A fitted model's guesses for materials that may not exist (not simulated directly).

When Mg in Cu at 600 K is calculated with ML-r2SCAN, the free energy of segregation to grain boundaries is -0.46 eV. We ran ML-r2SCAN on Ti with Ni in solid solution (400 K) and found that its free energy of segregation to grain boundaries is -0.63 eV. When Mg in W at 650 K is calculated with ML-r2SCAN, the free energy of segregation to grain boundaries is -0.76 eV. We ran ML-r2SCAN on Mn solute in hcp Co at 500 K and found that its free energy of segregation to grain boundaries is -0.22 eV. We ran ML-r2SCAN on Cu with F in solid solution (400 K) and found that its free energy of segregation to grain boundaries is -1.01 eV. We ran ML-r2SCAN on Rh with Be in solid solution (650 K) and found that its free energy of segregation to grain boundaries is -0.59 eV. When Ga in Al at 900 K is calculated with ML-r2SCAN, the free energy of segregation to grain boundaries is -0.24 eV. We ran ML-r2SCAN on Pt with Au in solid solution (550 K) and found that its free energy of segregation to grain boundaries is -0.17 eV. We ran ML-r2SCAN on Ta with Au in solid solution (450 K) and found that its free energy of segregation to grain boundaries is -0.58 eV. We ran ML-r2SCAN on Au with Br in solid solution (800 K) and found that its free energy of segregation to grain boundaries is -0.54 eV. When Ru with Br in solid solution (900 K) is calculated with ML-r2SCAN, the free energy of segregation to grain boundaries is -1.53 eV. We ran ML-r2SCAN on Tl in Ni at 800 K and found that its free energy of segregation to grain boundaries is -0.96 eV. When Mo with In in solid solution (650 K) is calculated with ML-r2SCAN, the free energy of segregation to grain boundaries is -0.92 eV. We ran ML-r2SCAN on Cu with H in solid solution (900 K) and found that its free energy of segregation to grain boundaries is -0.19 eV. When Rh with Cu in solid solution (900 K) is calculated with ML-r2SCAN, the free energy of segregation to grain boundaries is -0.24 eV. When Al with Zr in solid solution (900 K) is calculated with ML-r2SCAN, the free energy of segregation to grain boundaries is -0.42 eV. We ran ML-r2SCAN on Cu with N in solid solution (800 K) and found that its free energy of segregation to grain boundaries is -0.57 eV. When Ag with Se in solid solution (600 K) is calculated with ML-r2SCAN, the free energy of segregation to grain boundaries is -0.32 eV. We ran ML-r2SCAN on Co with V in solid solution (600 K) and found that its free energy of segregation to grain boundaries is -0.18 eV. We ran ML-r2SCAN on Cu with Re in solid solution (700 K) and found that its free energy of segregation to grain boundaries is -0.26 eV. We ran ML-r2SCAN on Ir with Cd in solid solution (500 K) and found that its free energy of segregation to grain boundaries is -0.83 eV. We ran ML-r2SCAN on Ag with Zn in solid solution (600 K) and found that its free energy of segregation to grain boundaries is -0.14 eV. We ran ML-r2SCAN on Al with Cd in solid solution (450 K) and found that its free energy of segregation to grain boundaries is -0.39 eV. We ran ML-r2SCAN on Al with Sn in solid solution (700 K) and found that its free energy of segregation to grain boundaries is -0.66 eV. We ran ML-r2SCAN on Cu with Sc in solid solution (650 K) and found that its free energy of segregation to grain boundaries is -0.81 eV. We ran ML-r2SCAN on Sn in Mo at 450 K and found that its free energy of segregation to grain boundaries is -0.95 eV. When Ag with Sb in solid solution (650 K) is calculated with ML-r2SCAN, the free energy of segregation to grain boundaries is -0.16 eV. We ran ML-r2SCAN on Ni with Zr in solid solution (700 K) and found that its free energy of segregation to grain boundaries is -1.13 eV. When Al with I in solid solution (700 K) is calculated with ML-r2SCAN, the free energy of segregation to grain boundaries is -1.77 eV. We ran ML-r2SCAN on Cl in Al at 500 K and found that its free energy of segregation to grain boundaries is -1.42 eV. When Au with Li in solid solution (600 K) is calculated with ML-r2SCAN, the free energy of segregation to grain boundaries is -0.08 eV. When Al with Ru in solid solution (400 K) is calculated with ML-r2SCAN, the free energy of segregation to grain boundaries is -0.49 eV.